Estimates for ideal, clean interfaces

Compound & Method & Remark & Result \\
\hline
Hf₃Te₂ (001)/magnesium cyanamide (011̄2) interface & surrogate r2SCAN+rVV10 & this method failed a lab check: work of separation & work of interfacial separation 0.34 J/m² \\
dimolybdenum carbide (101)/hafnium pentatelluride (010) interface & surrogate r2SCAN+rVV10 & - & work of interfacial separation 1.63 J/m² \\
film of magnesium (0001) on B-terminated yttrium diboride (0001) & surrogate r2SCAN+rVV10 & this method has passed no lab check, and failed one on pairs that react & work of separation (WoS) 4.22 J/m² \\
SrHg (111)/hafnium (101̄1) interface & surrogate r2SCAN+rVV10 & - & work of interfacial separation 2.07 J/m² \\